ML estimates for real and hypothetical materials

ML-r2SCAN run on PtNiSnGa (F-43m) finished: average interband ε₂ between 800 and 2500 nm = 18.4
ML-r2SCAN run on LaSc4 (I4/m) finished: average interband ε₂ between 800 and 2500 nm = 40.8
ML-r2SCAN run on CoV4As (C2/m, no. 12) finished: average interband ε₂ between 800 and 2500 nm = 48.9
ML-r2SCAN run on Zn3Au2Pt2 (C2/m, no. 12) finished: average interband ε₂ between 800 and 2500 nm = 28.8
ML-r2SCAN run on Ga4Pd3RhLa2 (Imm2, no. 44) finished: average interband ε₂ between 800 and 2500 nm = 43.1
ML-r2SCAN run on SnPdAs (C2/m, no. 12) finished: average interband ε₂ between 800 and 2500 nm = 30.6
ML-r2SCAN run on Nb6Ti3ZrY3S16 (R-3m, no. 166) finished: average interband ε₂ between 800 and 2500 nm = 16.2
ML-r2SCAN run on ordered Ag3Ga0.5In0.5 (P4/mmm, no. 123) finished: average interband ε₂ between 800 and 2500 nm = 26.1
ML-r2SCAN run on Ru3IrCo4Ga3Sc6 (Pmma, no. 51) finished: average interband ε₂ between 800 and 2500 nm = 37.3
ML-r2SCAN run on LaNa6O8 (Fm-3m) finished: average interband ε₂ between 800 and 2500 nm = 1.9
ML-r2SCAN run on ordered Ba0.5Ca0.5GaAs (P-3m1, no. 164) finished: average interband ε₂ between 800 and 2500 nm = 7.9
ML-r2SCAN run on Ra3Cu2Si4 (C2/m) finished: average interband ε₂ between 800 and 2500 nm = 18.0
ML-r²SCAN+rVV10 run on In2SrBa2Sb4 (C2/m, no. 12) finished: average interband ε₂ between 800 and 2500 nm = 6.1
ML-r2SCAN run on MoTiCu2 (Fm-3m, no. 225) finished: average interband ε₂ between 800 and 2500 nm = 41.1
ML-r2SCAN run on Cu2Pt3Mg (Cmmm, no. 65) finished: average interband ε₂ between 800 and 2500 nm = 30.9
ML-r2SCAN run on GaPt6Nb (P4/mmm, no. 123) finished: average interband ε₂ between 800 and 2500 nm = 34.3
ML-r²SCAN+rVV10 run on Bi2W2Eu2P (I4/mmm, no. 139) finished: average interband ε₂ between 800 and 2500 nm = 19.8
ML-r2SCAN run on Re2Ca (P63/mmc, no. 194) finished: average interband ε₂ between 800 and 2500 nm = 45.6
ML-r2SCAN run on ReMgLa (Pnma, no. 62) finished: average interband ε₂ between 800 and 2500 nm = 46.6
ML-r2SCAN run on Zn2RhBa (P4/mmm, no. 123) finished: average interband ε₂ between 800 and 2500 nm = 18.2
ML-r2SCAN run on Zr3Si2O (C2/m, no. 12) finished: average interband ε₂ between 800 and 2500 nm = 32.0
ML-r2SCAN run on SnPd2Ca2 (Immm, no. 71) finished: average interband ε₂ between 800 and 2500 nm = 22.6
ML-r2SCAN run on Ga2Co6Zr3 (Im-3m, no. 229) finished: average interband ε₂ between 800 and 2500 nm = 48.2
ML-r2SCAN run on Ti2HfRu3 (P4/mmm) finished: average interband ε₂ between 800 and 2500 nm = 19.0
ML-r2SCAN run on AlAu2Mg4Si (P-6m2, no. 187) finished: average interband ε₂ between 800 and 2500 nm = 17.1
ML-r2SCAN run on Pt2Ni5Ga3Sr5 (R-3m, no. 166) finished: average interband ε₂ between 800 and 2500 nm = 32.3
ML-r2SCAN run on NiCu4Al (F-43m, no. 216) finished: average interband ε₂ between 800 and 2500 nm = 36.1
ML-r2SCAN run on As4Te (P2/c, no. 13) finished: average interband ε₂ between 800 and 2500 nm = 24.4
ML-r2SCAN run on PtMn3 (I4/mmm, no. 139) finished: average interband ε₂ between 800 and 2500 nm = 24.1
ML-r2SCAN run on Zn4AgPt3 (P4/mmm, no. 123) finished: average interband ε₂ between 800 and 2500 nm = 25.9
ML-r2SCAN run on Be2Pd2CoLi (P4/mmm, no. 123) finished: average interband ε₂ between 800 and 2500 nm = 38.2
ML-r2SCAN run on InFe4S8 (F-43m, no. 216) finished: average interband ε₂ between 800 and 2500 nm = 10.5